A neutral vacant Mg site in MgGa2O2 (No. 156) (Mg-rich) was studied in ML-DFT-r2SCAN, where its defect formation energy equals 3.16 eV.
Within ML-DFT-r2SCAN, a neutral vacant Ir site in YIr2In (No. 62) (Ir-rich) is found to have a defect formation energy of 0.76 eV.